Machine-learning estimates for materials that may not exist.

H-terminated diamond(110) with a Zr3Au overlayer
functional: ML-r2SCAN with HSE06 band edges
remark: this method failed a lab check
electron barrier: 4.7 eV

Ta3B4 on Si(001), with segregated P
functional: ML-r2SCAN with HSE06 band edges
remark: this method failed a lab check
electron barrier: 0.4 eV

VIr3 on 3C-SiC(001)
functional: ML-r2SCAN with HSE06 band edges
remark: this method failed a lab check
electron barrier: 0.8 eV

InGaAs2(001) with a ScAl3 overlayer
functional: ML-r2SCAN with HSE06 band edges
remark: this method failed a lab check
electron barrier: -0.3 eV

AlN(10-10) with a ScSi overlayer
functional: ML-r2SCAN with HSE06 band edges
remark: this method failed a lab check
electron barrier: 2.4 eV

InAlAs2(001) with a TaNi2 overlayer
functional: ML-r2SCAN with HSE06 band edges
remark: this method failed a lab check
electron barrier: 0.6 eV

InAs(001) with a BePd overlayer
functional: ML-r2SCAN with HSE06 band edges
remark: this method failed a lab check
electron barrier: -0.4 eV

V4As3 on BP(110)
functional: ML-r2SCAN with HSE06 band edges
remark: this method failed a lab check
electron barrier: 1.3 eV

SiGe(110) with a Ru2Si overlayer
functional: ML-r2SCAN with HSE06 band edges
remark: this method failed a lab check
electron barrier: 0.7 eV

BAs(001) with a LuSi overlayer
functional: ML-r2SCAN with HSE06 band edges
remark: this method failed a lab check
electron barrier: 1.1 eV

c-BN(110) with an In overlayer
functional: ML-r2SCAN with HSE06 band edges
remark: this method failed a lab check
electron barrier: 2.0 eV

c-BN(001) with a ScIn3 overlayer
functional: ML-r2SCAN with HSE06 band edges
remark: this method failed a lab check
electron barrier: 3.0 eV

diamond(111) with a ScPd2Ga overlayer
functional: ML-r2SCAN with HSE06 band edges
remark: this method failed a lab check
electron barrier: 4.2 eV

6H-SiC(000-1) with a VP overlayer
functional: ML-r2SCAN with HSE06 band edges
remark: this method failed a lab check
electron barrier: 0.7 eV

VRh on ZnTe(110)
functional: ML-r2SCAN with HSE06 band edges
remark: this method failed a lab check
electron barrier: 1.0 eV

diamond(110) with a TaPt3 overlayer
functional: ML-r2SCAN with HSE06 band edges
remark: this method failed a lab check
electron barrier: 4.3 eV

O-terminated diamond(111) with a CaAg overlayer
functional: ML-r2SCAN with HSE06 band edges
remark: this method failed a lab check
electron barrier: 4.3 eV

LaGa2 on InGaAs2(001)
functional: ML-r2SCAN with HSE06 band edges
remark: this method failed a lab check
electron barrier: -0.3 eV

AlN(10-10) with a LaCu2 overlayer
functional: ML-r2SCAN with HSE06 band edges
remark: this method failed a lab check
electron barrier: 2.8 eV

Ta2Ni on AlGaAs2(001)
functional: ML-r2SCAN with HSE06 band edges
remark: this method failed a lab check
electron barrier: 1.0 eV

AlGaN2(10-10) with an Au2Pb overlayer
functional: ML-r2SCAN with HSE06 band edges
remark: this method failed a lab check
electron barrier: 2.0 eV

α-Ga2O3(0001) with a Re2P overlayer
functional: ML-r2SCAN with HSE06 band edges
remark: this method failed a lab check
electron barrier: 1.5 eV

Si(110) with a LaH2 overlayer, with Al segregated at the interface
functional: ML-r2SCAN with HSE06 band edges
remark: this method failed a lab check
electron barrier: 0.4 eV

Pd2Si on 3C-SiC(001)
functional: ML-r2SCAN with HSE06 band edges
remark: this method failed a lab check
electron barrier: 0.6 eV